Estimated by a model fitted to DFT

[surrogate HSE06] 4H-SiC, nearest-neighbour pair of an interstitial O atom and a single Ga atom replacing C: charge-conserving binding energy for Ga_C(0) + O_i(0) → Ga_C–O_i(0) = 0.93 eV
[surrogate HSE06] θ-Al2O3, nearest-neighbor pair of a Cr interstitial and a Sb_Al substitution: neutral binding energy = 0.94 eV
[surrogate HSE06] HfO2 in Pca21, complex of a single Te atom replacing O and the V_Hf defect at nearest-neighbour separation (remark: shallow levels aren't counted): transition level above valence band (+4/+2) = 1.56 eV